Machine-learning estimates for real and hypothetical materials (not first-principles results)

With ML-HSE06, we obtain for a-Si0.73Hf0.2Ta0.07OxNy (N/(N+O) = 0.23) (remark: a learned potential made the glass) a predicted band gap including tail states of 4.00 eV.
Calculations on a-Si0.7Al0.3OxNy (N/(N+O) = 0.38) with ML-r²SCAN (remark: a learned potential made the glass) yield a predicted band gap including tail states of 3.66 eV.
With ML-HSE06, we obtain for a-Si0.48La0.47Ti0.05OxNy (N/(N+O) = 0.4) (remark: a learned potential made the glass) a predicted band gap including tail states of 3.74 eV.
With ML-r2SCAN+D3, we obtain for amorphous Ge47Si16Te29S8 (remark: a learned potential made the glass) a predicted gap without tail states of 1.16 eV.